Properties predicted by machine learning for known or invented materials (not calculations)

Calculations on the N_{O} defect in orthorhombic Sr4RhTaO8 (Cmmm) with ML-r2SCAN with HSE06 band edges (remark: further charges may be stable) yield a (0/−) CTL above the VBM of 1.11 eV. With ML-DD-RSH-CAM, we obtain for the Be_{B} defect in hexagonal Ba3(BO3)As (P63/mmc) (remark: further charges may be stable) a (0/−) CTL above the VBM of 0.26 eV. Calculations on Sc on Hf's site in RbHfF5 (Cmce) with ML-r2SCAN with HSE06 band edges (remark: further charges may be stable) yield a (0/−) CTL above the VBM of 2.34 eV. Calculations on the Na_{Mg} defect in orthorhombic BaMgS2 (Fdd2) with ML-r2SCAN+rVV10 with HSE06 band edges (remark: further charges may be stable) yield a (0/−) CTL above the VBM of 0.93 eV. With ML-HSE06 hybrid DFT, we obtain for Fe on Sb's site in SbAl3P4 (Pm) (remark: further charges may be stable) a (0/−) CTL above the VBM of 0.31 eV. With ML-HSE06 hybrid DFT, we obtain for S on Mo's site in MoOS (P-6m2) (remark: further charges may be stable) a (0/−) CTL above the VBM of 1.02 eV. With ML-HSE06 hybrid DFT, we obtain for the N_{O} defect in triclinic Sr3Ga2O6 (P-1) (remark: further charges may be stable) a (0/−) CTL above the VBM of 2.21 eV. Calculations on the N_{O} defect in monoclinic strontium gallium tantalate (Sr2GaTaO6) (C2/m) with ML-r2SCAN with HSE06 band edges (remark: further charges may be stable) yield a (0/−) CTL above the VBM of 1.78 eV. Calculations on the V_{O} defect in monoclinic Bi10W3O24 (C2) with ML-HSE06 hybrid DFT (remark: further charges may be stable) yield a (0/−) CTL above the VBM of 3.17 eV. Calculations on the N_{O} defect in alpha-boron suboxide with ML-r2SCAN with HSE06 band edges (remark: further charges may be stable) yield a (0/−) CTL above the VBM of 1.45 eV. With ML-r2SCAN+rVV10 with HSE06 band edges, we obtain for the Ta_{Mo} defect in rhombohedral molybdenum diselenide (MoSe2) (R3m) (remark: further charges may be stable) a (0/−) CTL above the VBM of 0.06 eV. Calculations on Sb vacancy in Al3Bi3Sb6Se4S8 (C2/c) with ML-HSE06 hybrid DFT (remark: further charges may be stable) yield a (0/−) CTL above the VBM of 0.25 eV. Calculations on Be on Al's site in AlN (Fm-3m) with ML-DD-RSH-CAM (remark: further charges may be stable) yield a (0/−) CTL above the VBM of 0.50 eV. With ML-r2SCAN with HSE06 band edges, we obtain for the Be_{Al} defect in trigonal aluminum phosphate (AlPO4) (P3121) (remark: further charges may be stable) a (0/−) CTL above the VBM of 2.53 eV. With ML-DD-RSH-CAM, we obtain for the Ba_{i} defect in rhombohedral BaTcF6 (R-3) (remark: further charges may be stable) a (0/−) CTL above the VBM of 6.54 eV. Calculations on the N_{O} defect in scheelite-type calcium selenate with ML-HSE06 hybrid DFT (remark: further charges may be stable) yield a (0/−) CTL above the VBM of 2.96 eV. With ML-r2SCAN with HSE06 band edges, we obtain for the Bi_{Y} defect in tetragonal Li2YAlS4 (I-42m) (remark: further charges may be stable) a (0/−) CTL above the VBM of 2.82 eV. Calculations on the P_{Se} defect in orthorhombic SrYAgSe2S (Cmcm) with ML-HSE06 hybrid DFT (remark: further charges may be stable) yield a (0/−) CTL above the VBM of 0.53 eV. Calculations on the Li_{Cd} defect in orthorhombic MgCdTe2 (Pmc21) with ML-r2SCAN+rVV10 with HSE06 band edges (remark: further charges may be stable) yield a (0/−) CTL above the VBM of 0.28 eV. Calculations on the Mg_{In} defect in cubic InAl3P4 (P-43m) with ML-r2SCAN with HSE06 band edges (remark: further charges may be stable) yield a (0/−) CTL above the VBM of 0.15 eV. With ML-HSE06 hybrid DFT, we obtain for the Ni_{Zn} defect in monoclinic Ca5ZnO6 (C2/m) (remark: further charges may be stable) a (0/−) CTL above the VBM of 4.29 eV. Calculations on Ac vacancy in Na5Ac4Si4O16F (I-4) with ML-r2SCAN with HSE06 band edges (remark: further charges may be stable) yield a (0/−) CTL above the VBM of 1.29 eV. Calculations on the Li_{Sr} defect in trigonal SrMg2Bi2 (P-3m1) with ML-DD-RSH-CAM (remark: further charges may be stable) yield a (0/−) CTL above the VBM of 0.00 eV. With ML-DD-RSH-CAM, we obtain for the C_{N} defect in tetragonal Zn2GeSiN4 (I-4) (remark: further charges may be stable) a (0/−) CTL above the VBM of 2.13 eV. With ML-r2SCAN with HSE06 band edges, we obtain for the Eu_{Tm} defect in rhombohedral RbTmO2 (R-3m) (remark: further charges may be stable; 4f levels left out) a (0/−) CTL above the VBM of 4.12 eV. With ML-HSE06 hybrid DFT, we obtain for the P_{Re} defect in tetragonal Re2SiP2 (P-4c2) (remark: further charges may be stable) a (0/−) CTL above the VBM of 0.74 eV. With ML-r2SCAN with HSE06 band edges, we obtain for the Ti_{Nb} defect in CNAS (Ca3Al3NbSi2O14) (remark: further charges may be stable) a (0/−) CTL above the VBM of 1.60 eV. Calculations on the Ti_{i} defect in rhombohedral barium titanate (BaTiO3) (R-3c) with ML-HSE06 hybrid DFT (remark: further charges may be stable) yield a (0/−) CTL above the VBM of 3.48 eV. With ML-HSE06 hybrid DFT, we obtain for the Mn_{Al} defect in rhombohedral CdAl4As4Se (R3m) (remark: further charges may be stable) a (0/−) CTL above the VBM of 0.45 eV. With ML-r2SCAN+rVV10 with HSE06 band edges, we obtain for the V_{Na} defect in monoclinic Na2LiInAs2 (C2) (remark: further charges may be stable) a (0/−) CTL above the VBM of 0.02 eV. With ML-HSE06 hybrid DFT, we obtain for the Li_{Zn} defect in hexagonal zinc telluride (ZnTe) (P63mc) (remark: further charges may be stable) a (0/−) CTL above the VBM of 0.07 eV. Calculations on the Al_{Ge} defect in hexagonal Dy3CuGeO7 (P63) with ML-r2SCAN with HSE06 band edges (remark: further charges may be stable; 4f levels left out) yield a (0/−) CTL above the VBM of 0.76 eV.